Crystal	Space group	Functional	Direct absorption edge (α = 10 μm⁻¹) [eV]
Bi4 In2 Se9	F-43m	ML-r2SCAN+rVV10 shifted to the HSE06 gap	2.0
Ag1 K2 O2 Rb1	Pnnm	ML-r2SCAN shifted to the HSE06 gap	4.0